| Crystal | Method | Remark | Valence band step from the second layer to the first layer [eV] |
|---|---|---|---|
| interface of Al0.125In0.875As with In0.4375Al0.125Ga0.4375As on a (001) InAs substrate | ML-HSE06 + SOC | this method failed a lab check | -0.2 |
| Al0.1875Ga0.8125Sb/In0.1875Ga0.8125As0.5Sb0.5 on In0.4375Al0.5625Sb(001) | ML-HSE06 + SOC | this method failed a lab check | 0.0 |
| interface of Zn0.0625Mg0.9375S0.4375Te0.5625 with AlSb0.25As0.75 on a (001) In0.0625Ga0.9375Sb substrate | ML-HSE06 + SOC | this method failed a lab check | -1.1 |
| interface of Sn0.03125Ge0.96875 with Ge0.34375Si0.65625 on a (001) GaAs substrate | ML-HSE06 + SOC | this method failed a lab check | 0.5 |
| Al0.875Ga0.125As0.3125Sb0.6875/AlP0.4375Sb0.5625 on GaAs(001) | ML-HSE06 + SOC | this method failed a lab check | 0.3 |
| interface of Ge with In0.625Al0.0625Ga0.3125As on a (110) GaAs substrate | ML-HSE06 + SOC | this method failed a lab check | 0.3 |
| MgS0.625Se0.25Te0.125/In0.0625Ga0.9375As on InAs(110) | ML-HSE06 + SOC | this method failed a lab check | -1.5 |
| interface of Ga0.875In0.125P with Al0.1875In0.8125P on a (001) GaAs substrate | ML-HSE06 + SOC | this method failed a lab check | 0.1 |
| interface of Al0.1875Ga0.8125P0.875Sb0.125 with In0.9375Ga0.0625As0.4375P0.5625 on a (001) GaAs substrate | ML-HSE06 + SOC | this method failed a lab check | -0.2 |
| interface of Al0.3125In0.6875As with Ga0.6875In0.3125Sb on a (001) GaSb substrate | ML-HSE06 + SOC | this method failed a lab check | -0.8 |
| interface of Al0.75In0.25P with InAs on a (001) GaSb substrate | ML-HSE06 + SOC | this method failed a lab check | -0.3 |
| interface of Ga0.5625In0.4375Sb with Zn0.5Cd0.5S0.125Se0.4375Te0.4375 on a (110) InAs substrate | ML-HSE06 + SOC | this method failed a lab check | 1.3 |
| interface of Ga0.6875In0.3125As with MgTe0.0625S0.9375 on a (001) InP substrate | ML-HSE06 + SOC | this method failed a lab check | 1.7 |
| GaAs/AlAs0.4375P0.5625 on InP(001) | ML-HSE06 + SOC | this method failed a lab check | 0.7 |
| In0.375Ga0.625As0.8125Sb0.1875/In0.1875Ga0.8125As0.875Sb0.125 on InP(001) | ML-HSE06 + SOC | this method failed a lab check | 0.0 |
| interface of Ga0.8125Al0.1875As with Ga0.875Al0.125P on a (001) GaAs substrate | ML-HSE06 + SOC | this method failed a lab check | 0.2 |
| interface of Al0.375Ga0.625P0.5Sb0.5 with In0.375Al0.3125Ga0.3125As on a (001) InP substrate | ML-HSE06 + SOC | this method failed a lab check | 0.3 |
| interface of Sn0.03125Si0.96875 with Ge0.5Si0.5 on a (110) GaAs substrate | ML-HSE06 + SOC | this method failed a lab check | -0.2 |
| interface of In0.3125Al0.375Ga0.3125N with Al0.75In0.25N on a (0001) AlN substrate | ML-HSE06 + SOC | this method failed a lab check | 0.3 |
| interface of Ga0.125In0.875As with Mg0.5Zn0.5Te on a (001) InSb substrate | ML-HSE06 + SOC | this method failed a lab check | 0.6 |
| In0.6875Al0.3125Sb/In0.75Ga0.25Sb on InSb(001) | ML-HSE06 + SOC | this method failed a lab check | -0.1 |
| interface of AlSb0.625As0.375 with AlSb on a (001) GaSb substrate | ML-HSE06 + SOC | this method failed a lab check | -0.1 |
| interface of Si0.1875Ge0.6875Sn0.125 with Sn0.09375Si0.90625 on a (110) Si substrate | ML-HSE06 + SOC | this method failed a lab check | 0.8 |
| interface of Ga0.0625In0.9375P with In0.3125Al0.6875As0.9375Sb0.0625 on a (001) InP substrate | ML-HSE06 + SOC | this method failed a lab check | -0.2 |
| interface of MgTe0.125S0.875 with GaSb0.5As0.5 on a (110) GaAs substrate | ML-HSE06 + SOC | this method failed a lab check | -2.2 |
| interface of Al0.25In0.75As with Al0.3125In0.6875As on a (001) InAs substrate | ML-HSE06 + SOC | this method failed a lab check | 0.0 |
| interface of Al0.75In0.25N with Al0.9375In0.0625N on a (0001) GaN substrate | ML-HSE06 + SOC | this method failed a lab check | 0.3 |
| GaAs0.8125Sb0.1875/ZnS0.25Se0.75 on Ge(110) | ML-HSE06 + SOC | this method failed a lab check | 1.4 |
| In0.0625Al0.9375P/AlAs on InP(001) | ML-HSE06 + SOC | this method failed a lab check | -0.2 |
| interface of InSb0.0625As0.9375 with InP0.5625As0.4375 on a (001) GaAs substrate | ML-HSE06 + SOC | this method failed a lab check | 0.4 |
| interface of AlSb0.125As0.875 with In0.1875Al0.8125As0.3125P0.6875 on a (110) GaAs0.25P0.75 substrate | ML-HSE06 + SOC | this method failed a lab check | 0.6 |
| Zn0.375Cd0.625Se/GaAs0.5Sb0.5 on InP(001) | ML-HSE06 + SOC | this method failed a lab check | -1.2 |